Estimated by a model fitted to DFT

## P213 RhSi(110) on top of C2/m Nb2Se(100)
estimated r2SCAN+rVV10 results
work of separation per unit area: 2.04 J m⁻²

## P6/mmm SrAg5(10-10) on top of Fm-3m PbTe(100)
estimated r2SCAN+rVV10 results
remark: this method failed a lab check: work of separation
work of separation per unit area: 1.08 J m⁻²

## Cmcm CrB(111) on top of P4/mmm TiAl(110)
estimated r2SCAN+rVV10 results
work of separation per unit area: 4.07 J m⁻²

## F-43m BP(110) on top of P42/mnm ZnF2(110)
estimated r2SCAN+rVV10 results
work of separation per unit area: 0.99 J m⁻²

## Fm-3m VH2(110) on I-43d Bi4Ge3O12(110)
estimated r2SCAN+rVV10 results
remark: this method failed a lab check: work of separation
work of separation per unit area: 1.67 J m⁻²

## Fm-3m HfC(100) on Pm-3m BaSnO3(100)
estimated r2SCAN+rVV10 results
remark: this method failed a lab check: work of separation
work of separation per unit area: 1.62 J m⁻²

## P63/mmc Zr2InN(0001) on top of Pm-3m LuPd(110)
estimated r2SCAN+rVV10 results
work of separation per unit area: 3.02 J m⁻²

## P42/mnm MoO2(100) on top of P21/m HfS3(001)
estimated r2SCAN+rVV10 results
remark: this method failed a lab check: work of separation
work of separation per unit area: 0.23 J m⁻²

## Fm-3m Rh2P(100) on top of Fm-3m Rh(100)
estimated r2SCAN+rVV10 results
work of separation per unit area: 5.49 J m⁻²

## I41/amd Sn(110) on I-42d CuBSe2(101)
estimated r2SCAN+rVV10 results
remark: this method failed a lab check: work of separation
work of separation per unit area: 1.06 J m⁻²

## P63/mmc TiSe(10-10) on top of Pna21 CdP2(100)
estimated r2SCAN+rVV10 results
remark: this method failed a lab check: work of separation
work of separation per unit area: 0.44 J m⁻²

## Cmcm SrSn(010) on top of Fm-3m KI(110)
estimated r2SCAN+rVV10 results
remark: this method failed a lab check: work of separation
work of separation per unit area: 0.31 J m⁻²

## P63/mmc WB2(0001) on top of Pm-3n Nb3Au(110)
estimated r2SCAN+rVV10 results
work of separation per unit area: 5.07 J m⁻²

## P4/nbm BaAl2Te4(100) on top of Fm-3m KCl(100)
estimated r2SCAN+rVV10 results
work of separation per unit area: 0.17 J m⁻²

## Pm-3m Fe4N(100) on top of P4/nmm SmSF(001)
estimated r2SCAN+rVV10 results
remark: this method failed a lab check: work of separation
work of separation per unit area: 2.37 J m⁻²

## Cmcm CaPtO3(110) on top of Fm-3m PbS(110)
estimated r2SCAN+rVV10 results
work of separation per unit area: 1.18 J m⁻²

## Fm-3m Ir(111) on top of P42/mnm V8N(110)
estimated r2SCAN+rVV10 results
work of separation per unit area: 6.31 J m⁻²

## Pnnm CuSe2(101) on top of I-4 ZnGa2Te4(100)
estimated r2SCAN+rVV10 results
remark: this method failed a lab check: work of separation
work of separation per unit area: 0.26 J m⁻²

## Pnma YScO3(100) on R3m MoS2(0001)
estimated r2SCAN+rVV10 results
work of separation per unit area: 0.45 J m⁻²

## Pm-3m TbMg(100) on top of I-42d ZnSiAs2(110)
estimated r2SCAN+rVV10 results
remark: this method failed a lab check: work of separation
work of separation per unit area: 2.46 J m⁻²

## I4/m Ti4O5(100) on top of Pnnm InS(010)
estimated r2SCAN+rVV10 results
remark: this method failed a lab check: work of separation
work of separation per unit area: 2.13 J m⁻²

## Pmmn CuTe(001) on top of R-3m SrCN2(01-12)
estimated r2SCAN+rVV10 results
remark: this method failed a lab check: work of separation
work of separation per unit area: 0.29 J m⁻²

## P4/nmm LaCuOSe(100) on top of F-43m CdSe(110)
estimated r2SCAN+rVV10 results
work of separation per unit area: 0.56 J m⁻²

## Pm-3m CoAl(110) on I4/mmm Y2BiO2(101)
estimated r2SCAN+rVV10 results
work of separation per unit area: 1.6 J m⁻²